Task: estimate the ML-r2SCAN+rVV10 result for ZrTiTe4 (C2/m).
Answer: width of hyperbolic range 0.000 eV

Q: What does ML-r2SCAN give for PdYZn4 (#156)?
A: The width of hyperbolic range is 0.000 eV.

Task: estimate the ML-r2SCAN result for CuGa14Mg (#123).
Answer: width of hyperbolic range 0.000 eV

Task: estimate the ML-r2SCAN result for Nb8Zn (#139).
Answer: width of hyperbolic range 0.000 eV

Q: What does ML-r2SCAN give for Au2Pt2ScSn2Ti (#115)?
A: The width of hyperbolic range is 0.000 eV.

Q: What does ML-r2SCAN give for AlAu6Nb5 (#83)?
A: The width of hyperbolic range is 0.000 eV.

Q: What does ML-r2SCAN give for AsGe2Zr2 (#38)?
A: The width of hyperbolic range is 0.000 eV.

Q: What does ML-r2SCAN give for Zr3RhIr2Al3 (I4/mmm)?
A: The width of hyperbolic range is 0.000 eV.

Q: What does ML-r2SCAN give for SnVY2 (#11)?
A: The width of hyperbolic range is 0.000 eV.

Q: What does ML-r2SCAN give for Au4In2La3 (#12)?
A: The width of hyperbolic range is 0.000 eV.

Q: What does ML-r2SCAN give for RuTa2Zr6 (#189)?
A: The width of hyperbolic range is 0.000 eV.

Task: estimate the ML-r2SCAN result for TiMo (Cmmm).
Answer: width of hyperbolic range 0.000 eV

Q: What does ML-r2SCAN give for W3B2 (P4/mbm)?
A: The width of hyperbolic range is 0.000 eV.

Task: estimate the ML-r2SCAN result for Ca2Ga2Ni (#12).
Answer: width of hyperbolic range 0.000 eV

Task: estimate the ML-r2SCAN result for Ca3Lu3S8Zn (#39).
Answer: width of hyperbolic range 0.119 eV

Q: What does ML-r2SCAN give for O4Y6Zn (#38)?
A: The width of hyperbolic range is 0.000 eV.